Surrogate-model predictions for real and hypothetical materials:

With ML-r²SCAN, we obtain for Al4CuRh3Y2 (space group P-4m2, tetragonal) a lowest plasmon of 15 eV.

With ML-r2SCAN+U, we obtain for WZrMn2O8 (space group Cmmm, orthorhombic) an electron mass (along c) of 1.9 m_e.

Calculations on Au14CuPt (space group Amm2, orthorhombic) with ML-r²SCAN yield a density of 18 g/cm³.

With ML-r2SCAN+rVV10 with HSE06 band edges, we obtain for hexagonal Hf(10-10) on cubic InP(100), coincidence cell 2 (remark: this method failed a lab check) a hole barrier of 0.9 eV.

With ML-r2SCAN+rVV10, we obtain for FeAs2S4 (space group C2/m, monoclinic) a universal anisotropy index of 6.

Calculations on PdLaCa2Ba (space group P4/mmm, tetragonal) with ML-r²SCAN yield a plasmonic quality −ε1/ε2 at 633 nm of 0.4.

Calculations on a neutral Zn monovacancy in YGeZn3 (space group P-31c, trigonal) with ML-HSE06+D3 yield a change of the net moment by a vacancy of 0.00 μB.

With ML-r²SCAN, we obtain for NiCu4Ga3AlSc (space group P-4m2, tetragonal) a magnetisation of 0.03 T.